# Estimates from a network trained on simulations (not first-principles results)

ML-r2SCAN run on Ti3V3Fe7Sb2 [I-4m2] finished: G = 86 GPa
ML-r2SCAN run on In3CS2 [Immm, #71] finished: electron-phonon resistivity at 300 K = 37.4 μΩ·cm
ML-r2SCAN run on ZrGa2 intermetallic [Cmmm, #65], (001) face finished: workfunction = 3.99 eV
ML-r2SCAN run on samarium tungsten oxide Sm2W2O9 [P21/c, #14] finished: static dielectric constant ε0 = 21.7
ML-r2SCAN, quasi-harmonic to first order run on MgPa2O6 [Pnnm] finished: direction-averaged linear expansion coefficient αL(300 K) computed with the r2SCAN functional = 7.2 ppm/K
ML-r2SCAN with HSE06 band edges run on Al2Zn3SiSn2P8 [I-4, #82], Sn on the Si site, under the most favorable growth conditions for the defect (remark: further charges may be stable) finished: defect formation energy at mid-gap = 0.13 eV
ML-HSE06 run on Ag5Pb4V4O16F [I-4, #82] finished: estimated E_gap = 3.49 eV
ML-r2SCAN+rVV10 run on Tl(0001) on YF3(001) (β-YF3 structure) (remark: this method failed a lab check) finished: interfacial cleavage energy = 0.41 J m-2
ML-r2SCANh run on terbium iron oxide Tb3FeO6 [Cmc21, #36] (remark: without LO-TO splitting) finished: highest-frequency Γ mode without LO–TO splitting = 671 cm^-1
ML-r2SCAN run on Re3Au in contact with Al2O3 (remark: a learned potential made the glass) finished: unrelaxed W_sep = 0.94 J m-2
ML-HSE06 run on potassium calcium cadmium phosphide K2CaCdP2 [Ibam, #72], (100) face, from the bulk band edges finished: ionization potential (IP) = 3.06 eV
ML-r2SCAN with hybrid band edges run on Bi0.9Sc0.1O1.5/ML MoS2 (remark: a learned potential made the glass; this method failed a lab check) finished: conduction-band edge of Bi0.9Sc0.1O1.5 above that of MoS2 = 1.23 eV